Estimates for ideal, clean interfaces

{"compound": "Co2FeAl (100) (Fm-3m) covered by chrome carbide (001) (Pnma)", "method": "surrogate r²SCAN+rVV10", "work per unit area to separate the interface into two free surfaces [J/m²]": 5.32}
{"compound": "Cmcm VB(010) on Fm-3m ThN(100)", "method": "surrogate r²SCAN+rVV10", "work per unit area to separate the interface into two free surfaces [J/m²]": 2.53}
{"compound": "potassium (110)/cobalt monosilicide (001) (FeSi structure) interface", "method": "surrogate r²SCAN+rVV10", "remark": "this method has passed no lab check, and failed one on pairs that react", "reversible work per unit area to separate the interface into two free surfaces [J/m²]": 1.27}
{"compound": "Pm-3m YB6(111) on I41/amd Sn(101)", "method": "surrogate r²SCAN+rVV10", "work per unit area to separate the interface into two free surfaces [J/m²]": 0.99}
{"compound": "hafnium oxide (010) (Pbca) covered by ErMg (100) (Pm-3m)", "method": "surrogate r²SCAN+rVV10", "remark": "this method failed a lab check: work of separation", "work per unit area to separate the interface into two free surfaces [J/m²]": 3.03}
{"compound": "iron monosilicide (100) (P213) covered by platinum disulfide (0001) (P-3m1)", "method": "surrogate r²SCAN+rVV10", "work per unit area to separate the interface into two free surfaces [J/m²]": 1.58}
{"compound": "zinc monoarsenide (010) (Pbca) covered by copper indium oxide (11-20) (R-3m)", "method": "surrogate r²SCAN+rVV10", "work per unit area to separate the interface into two free surfaces [J/m²]": 1.04}
{"compound": "cadmium telluride (110) (F-43m) covered by ruthenium dioxide (110) (P42/mnm)", "method": "surrogate r²SCAN+rVV10", "remark": "this method failed a lab check: work of separation", "work per unit area to separate the interface into two free surfaces [J/m²]": 0.97}
{"compound": "tantalum (110) (Im-3m) covered by HoRh (100) (Pm-3m)", "method": "surrogate r²SCAN+rVV10", "work per unit area to separate the interface into two free surfaces [J/m²]": 4.69}
{"compound": "beryllium oxide (0001)A (P63mc) covered by MnIr (101) (P4/mmm)", "method": "surrogate r²SCAN+rVV10", "remark": "this method failed a lab check: work of separation", "work per unit area to separate the interface into two free surfaces [J/m²]": 2.24}
{"compound": "NbAu2 (11-20) (P6/mmm) covered by niobium ditelluride (20-1) (C2/m)", "method": "surrogate r²SCAN+rVV10", "work per unit area to separate the interface into two free surfaces [J/m²]": 1.47}
{"compound": "Fm-3m NiSi2(111) on P63/mmc NiSb(10-10)", "method": "surrogate r²SCAN+rVV10", "work per unit area to separate the interface into two free surfaces [J/m²]": 1.27}
{"compound": "RbSmO2 (0001) (R-3m) covered by bismuth ruthenate (111) (Fd-3m)", "method": "surrogate r²SCAN+rVV10", "remark": "this method failed a lab check: work of separation", "work per unit area to separate the interface into two free surfaces [J/m²]": 0.72}
{"compound": "cesium lead fluoride (100) (Pm-3m) covered by rhodium (100) (Fm-3m)", "method": "surrogate r²SCAN+rVV10", "remark": "this method failed a lab check: work of separation", "work per unit area to separate the interface into two free surfaces [J/m²]": 0.92}
{"compound": "iridium (001)/TaN-ended ditantalum nitride (−12−11) (ε-Fe2N structure) interface", "method": "surrogate r²SCAN+rVV10", "remark": "this method has passed no lab check, and failed one on pairs that react", "reversible work per unit area to separate the interface into two free surfaces [J/m²]": 6.02}
{"compound": "nickel (001)/molybdenum dioxide (010) (tugarinovite structure) interface", "method": "surrogate r²SCAN+rVV10", "remark": "this method has passed no lab check, and failed one on pairs that react", "reversible work per unit area to separate the interface into two free surfaces [J/m²]": 2.2}